* trigonal Nb2 O9 Sr4 [P3̄c1], at a temperature of 300 K: ML-r2SCAN anharmonic linewidth/frequency (heat-capacity-weighted, %) 3.99